Surrogate-model predictions

ML-predicted r2SCAN+rVV10 gives an Ag2BaSnS4(010) [I222]/RbHoS2(0001) [R-3m] stack a work of separation of 0.27 J/m².